| compound | space group | case | theory | result |
|---|---|---|---|---|
| VBiSe4 | P21 | - | ML-r2SCAN+rVV10 | estimated electronic band gap 0.3 eV |
| Li3FeV(P2O7)2 | P1 | neutral O vacancy, O-rich | ML-r2SCAN+U | E_form 4.6 eV |
| Sr2Sc2Te5 | Immm | (001) surface | ML-DFT-r2SCAN | valence band maximum below the vacuum level 4.5 eV |
| tetragonal In4La4N9Sr4 | No. 91 | - | ML-DFT-r2SCAN | heat of formation -0.9 eV/atom |